Estimates for ideal, clean interfaces

sodium bifluoride (01-12) [R-3m] on gallium arsenide (110) [F-43m] | ML-r2SCAN+rVV10 | work of separation: 0.37 J/m²
Zr5Te6 (11-20) [P-3m1] on RbDyS2 (0001) [R-3m] | ML-r2SCAN+rVV10 (remark: this method failed a lab check: work of separation) | work of separation: 0.33 J/m²
P4/mmm TiAlN2(001) [rock salt (100)] on Cmmm Nb5B6(010) | ML-r2SCAN+rVV10 | work of separation: 3.09 J/m²
zirconium pentatelluride (010) [Cmcm] on praseodymium oxyselenide (0001) [P-3m1] | ML-r2SCAN+rVV10 (remark: this method failed a lab check: work of separation) | work of separation: 0.43 J/m²
Ta2Ni (110) [I4/mcm] on lead sulfide (111) [Fm-3m] | ML-r2SCAN+rVV10 (remark: this method failed a lab check: work of separation) | work of separation: 3.05 J/m²
platinum silicide (011) [Pnma] on molybdenum (100) [Im-3m] | ML-r2SCAN+rVV10 | work of separation: 4.37 J/m²
nickel subsulfide (10-11) [R32] on silver (111) [Fm-3m] | ML-r2SCAN+rVV10 | work of separation: 1.4 J/m²
lead (001) on a tantalum nitride (11−20) (ε-TaN type) substrate | ML-r2SCAN+rVV10 (remark: this method has passed no lab check, and failed one on pairs that react) | work of separation: 0.77 J/m²
strontium zirconate (001) [Pnma] on zinc gallate (110) [Fd-3m] | ML-r2SCAN+rVV10 | work of separation: 2.64 J/m²
Au(001) on BaO-ended BaTiO3(001) (cubic perovskite structure) | ML-r2SCAN+rVV10 (remark: this method failed a lab check: a work of adhesion's change between two substrates) | work of separation: 0.76 J/m²
zirconium silicon selenide (001) [P4/nmm] on chromium tetraboride (100) [Pnnm] | ML-r2SCAN+rVV10 | work of separation: 2.1 J/m²
ruthenium (0001) [P63/mmc] on NbIr3 (100) [Pm-3m] | ML-r2SCAN+rVV10 | work of separation: 5.74 J/m²
dicobalt boride (110) [I4/mcm] on nickel antimonide (10-11) [P63/mmc] | ML-r2SCAN+rVV10 | work of separation: 3.82 J/m²
TaNi2 (001) [I4/mmm] on SrMg2Bi2 (10-11) [P-3m1] | ML-r2SCAN+rVV10 (remark: this method failed a lab check: work of separation) | work of separation: 1.76 J/m²
yttrium disilicide (10-11) [P6/mmm] on LuIr2 (100) [Fd-3m] | ML-r2SCAN+rVV10 | work of separation: 3.67 J/m²
I4/mmm Pr2O2Te(101) on R-3m Sr2NI(0001) | ML-r2SCAN+rVV10 | work of separation: 0.26 J/m²
Pbcn V2C(110) on Pmmn TaNi3(010) | ML-r2SCAN+rVV10 | work of separation: 5.49 J/m²
Immm Nb3B4(001) on Pnma ZrPtGe(001) | ML-r2SCAN+rVV10 | work of separation: 3.96 J/m²
CuAu3 (111) [Pm-3m] on aluminum fluoride (10-11) [R-3c] | ML-r2SCAN+rVV10 (remark: this method failed a lab check: work of separation) | work of separation: 0.34 J/m²
calcium (001) on a Ta-terminated tantalum nitride (10−11) (tungsten carbide type) substrate | ML-r2SCAN+rVV10 (remark: this method has passed no lab check, and failed one on pairs that react) | work of separation: 2.38 J/m²
vanadium monoboride (010) [Cmcm] on hafnium oxide (111) [Fm-3m] | ML-r2SCAN+rVV10 (remark: this method failed a lab check: work of separation) | work of separation: 2.4 J/m²
magnesium diboride (10-11) [P6/mmm] on copper diselenide (101) [Pnnm] | ML-r2SCAN+rVV10 | work of separation: 2 J/m²
scandium monoselenide (100) [Fm-3m] on YRh2 (100) [Fd-3m] | ML-r2SCAN+rVV10 | work of separation: 2.16 J/m²
Hf3Ge (110) [P42/n] on niobium (110) [Im-3m] | ML-r2SCAN+rVV10 | work of separation: 4.22 J/m²